Read every value below as a machine-learned estimate of what the stated method would give, not as a calculation or measurement. Some random noise has been added.

Q: What is the ML-estimated r2SCAN relaxed film-substrate work of separation for baddeleyite-type ZrO2(111) covered first with hydrogen at a dose of 2.0e14 cm^-2 and then with Ni(111) (remark: not checked against measurements)? A: 1.0 J/m^2.
The value we adopt for the ML-estimated r²SCAN+rVV10 work of separation of the Pd(001)/CdF2(111) junction incorporating boron impurities at 7.2e14 cm⁻² (remark: this method failed a lab check: a work of adhesion's change between two substrates) is 1.1 J/m^2.
The ML-estimated r²SCAN+rVV10 value of the work of adhesion (energy per area to part the interface into relaxed surfaces, leaving the impurity where the energy is lower) for MoSi2(001) coated with NiAl(110), with hydrogen impurities at 1.1e15 cm⁻² at the boundary (remark: this method has passed no lab check, and failed one on pairs that react) is about 1.64 J/m^2.
The relaxed interfacial work of separation for corundum-type In2O3(0001) covered first with a sheet density of 2.5e14 nitrogen atoms per cm² and then with Pt(001) (remark: not checked against measurements), according to ML-estimated r2SCAN, is 0.78 J/m^2.
In the ML-estimated r2SCAN description of the Sr(001)-on-Ti-ended Ti5Si3(0001) interface carrying silicon at 1 monolayer coverage (remark: not checked against measurements), the relaxed work of separation (cost per unit area of detaching the film, with the impurity on the more favourable face) is 1.7 J/m^2.
For an overlayer of Sc(0001) on TiSi-ended Ti5Si3(0001) with boron at an areal density of 2.1 nm^-2 at the buried interface (remark: not checked against measurements), ML-estimated r2SCAN gives the relaxed separation work as 3.6 J/m^2.
The predicted relaxed separation work (lower of the values for leaving the impurity on the film or on the substrate) for Rh(001) on ZnGa2O4(001) with aluminum at a coverage of 0.60 ML trapped beneath the film (remark: this method failed a lab check: a work of adhesion's change between two substrates), using ML-estimated r²SCAN+rVV10, is 2.9 J/m^2.
Here the relaxed work of separation (cost per unit area of detaching the film, with the impurity on the more favourable face) for the Rh(111)/PtSi(011) interface after the addition of an amount of fluorine equivalent to 1/2 ML (remark: not checked against measurements) is given by ML-estimated r2SCAN as 0.8 J/m^2.
The ML-estimated r²SCAN+rVV10 value of the relaxed work of separation (impurity left on the energetically preferred surface) for an overlayer of Pb(001) on LaB6(111) with fluorine at an areal density of 10.1 nm^-2 at the buried interface (remark: this method has passed no lab check, and failed one on pairs that react) is about 0.6 J/m^2.
The ML-estimated r2SCAN functional places the work of separation (relaxed separated slabs minus the joined interface, per unit area, with the impurity on its preferred side) for a layer of Cu(001) on a substrate of V2C(111) with chlorine at a dose of 3.4e14 cm^-2 sandwiched between them (remark: not checked against measurements) at 1.1 J/m^2.
The predicted work of adhesion (energy per area to part the interface into relaxed surfaces, leaving the impurity where the energy is lower) for baddeleyite-type ZrO2(-111) coated with Ir(001), with 2.3 atoms/nm² of chromium at the boundary (remark: not checked against measurements), using ML-estimated r2SCAN, is 1.1 J/m^2.
Within ML-estimated r²SCAN+rVV10, the work of adhesion (energy per area to part the interface into relaxed surfaces, leaving the impurity where the energy is lower) for an interface holding a sheet density of 1.0e15 nitrogen atoms per cm² between Pb(001) and Mo2C(101) (remark: this method has passed no lab check, and failed one on pairs that react) comes to about 0.58 J/m^2.
Method: ML-estimated r2SCAN; property: impurity-modified work of separation; structure: Os(0001) on Nb2O5(111) with 7.9e14 chlorine atoms per square centimetre trapped beneath the film (remark: not checked against measurements); value: 0.0 J/m^2.
For Al(001)/B-ended AlB2(0001) with nitrogen at 1.09 monolayer coverage between film and substrate (remark: not checked against measurements), the ML-estimated r2SCAN interfacial work of separation is 0.13 J/m^2.
For the relaxed work of separation (cost per unit area of detaching the film, with the impurity on the more favourable face) for Ag(001) deposited over 7.0 aluminum atoms per square nanometre on polar orthorhombic hafnia-type HfO2(210) (remark: this method failed a lab check: a work of adhesion's change between two substrates), the ML-estimated r²SCAN+rVV10 value is 1.81 J/m^2.
